formula	symmetry	case	functional	remark	result
La3ONSe2	C2/m, no. 12	Si incorporated on the N sublattice (SiN), in the growth that favours it most	ML-r2SCAN with HSE06 band edges	further charges may be stable	formation energy (E_F = E_g/2) 3.2 eV
Zr0.39Al0.29Hf0.18Si0.14O1.855 glass	-	-	ML-r2SCAN+rVV10	a learned potential made the glass	Young modulus 131 GPa
Y4Ni4Sn2As3P3Pd4	P3m1, no. 156	-	ML-r2SCAN meta-GGA	-	Drude plasma frequency 3.4 eV
Nb5Be5Hf2	P-4, no. 81	interchange of one Hf atom and one Nb atom, charge: 0	ML-r2SCAN meta-GGA	-	E_f (close antisite pair) -0.1 eV